Values estimated by a neural network for materials that may not exist:

Compound & Space group & Case & Theory & Remark & Result \\
\hline
BaSe3 & P-421m & I on Se's site & ML-DFT-HSE06 & further charges may be stable & acceptor level (0/-1) below E$_{c}$ 0.5 eV \\
Mn3Sn2O6 & Pmmn & - & ML-r2SCAN+U shifted to the HSE06 gap & - & long-wavelength Δn 0.15 \\
monoclinic ZnAgCrSe$_{3}$ & P2$_{1}$/m, No. 11 & - & ML-r2SCAN shifted to the HSE06 gap & - & theoretical maximum power conversion efficiency of a 0.5 μm thick solar cell from direct absorption 22 % \\
monoclinic Ac$_{2}$BiH$_{3}$ & C2/m, No. 12 & - & ML-DFT-r2SCAN & - & conduction-band effective mass along c 0.4 mₑ \\
tetragonal Fe$_{4}$CoGa & P4/mmm, No. 123 & - & ML-DFT-r2SCAN & - & highest plasma frequency ω$_{p}$ in any direction 5.6 eV \\
Be3WO6 & R-3 & - & ML-DFT-r2SCAN & - & basal-plane hole effective mass 3 mₑ \\
tetragonal MgMnAlO$_{4}$ & P4$_{1}$22, No. 91 & - & ML-r2SCAN+U & - & zero-point energy 80 meV per atom \\
orthorhombic K$_{2}$Sn(AsO$_{4}$)$_{2}$ & P2$_{1}$2$_{1}$2, No. 18 & - & ML-DFT-HSE06 & - & predicted minimum direct band gap 4.7 eV \\
monoclinic CrU$_{2}$S$_{6}$ & P2$_{1}$/c, No. 14 & - & ML-DFT-r2SCAN & - & hyperbolic bandwidth 0.00 eV \\
cubic ordered BaIn$_{0.8}$Ga$_{0.2}$ & P-43m, No. 215 & - & ML-DFT-r2SCAN & - & resistivity–mean free path product (ρλ) 23 ×10⁻¹⁶ Ω m² \\
orthorhombic RuMg$_{2}$ & Immm, No. 71 & - & ML-DFT-r2SCAN & - & −ε$_{1}$/ε$_{2}$ at 633 nm 0.1 \\
β-SrAl$_{2}$O$_{4}$ & P6$_{3}$, No. 173 & Si at the Al position, in the growth that favours it most & ML-r2SCAN with HSE06 band edges & further charges may be stable & E$_{form}$ at the VBM (q = -1) 7.5 eV \\
TaRh2Ba & P4/mmm & - & ML-DFT-r2SCAN & - & lowest plasmon frequency 10 eV \\
Zn2ZrAg & P4/mmm & - & ML-DFT-r2SCAN & - & reflectance at 550 nm 43 % \\
trigonal ReNi$_{23}$Sn$_{3}$B$_{10}$Rh$_{7}$ & P3m1, No. 156 & - & ML-DFT-r2SCAN & - & magnetic polarization J 0.04 T \\
monoclinic SnMoO$_{4}$ & C2/c, No. 15 & - & ML-DFT-r2SCAN & - & mass density 5.7 g/cm^3 \\
monoclinic NaHgZr$_{2}$Cl$_{11}$ & C2/m, No. 12 & - & ML-r2SCAN+U shifted to the HSE06 gap & - & reciprocal dispersive power 22 \\
orthorhombic Ca$_{3}$MoO$_{5}$ & Pnma, No. 62 & - & ML-DFT-r2SCAN & - & maximum on-site magnetic moment 0.9 μB \\
triclinic CaGd$_{2}$Si$_{2}$O$_{8}$ & P-1, No. 2 & Si on the Gd site, in the growth that favours it most & ML-r2SCAN with HSE06 band edges & further charges may be stable & E$_{form}$ at the VBM (q = -1) 8.3 eV \\
hexagonal RaReH$_{9}$ & P6$_{3}$/mmc, No. 194 & - & ML-DFT-r2SCAN & - & conduction-band effective mass parallel to the ab plane 1.4 mₑ \\
La4NiRe3 & Pmm2 & - & ML-DFT-r2SCAN & - & ε$_{2}$ at 633 nm 26 \\
tetragonal V$_{5}$Mg$_{4}$In & P4/mmm, No. 123 & - & ML-DFT-r2SCAN & - & 12 component of the elastic stiffness tensor in Voigt notation 37 GPa \\
tetragonal Ba$_{2}$SrCa$_{3}$Sn$_{3}$ & P4/nmm, No. 129 & - & ML-DFT-r2SCAN & - & reflectivity at the dip 41 % \\
tetragonal AuCuSb$_{2}$S$_{4}$ & I-4, No. 82 & - & ML-r2SCAN shifted to the HSE06 gap & - & direct optical absorption coefficient α at λ = 589 nm 19 per μm \\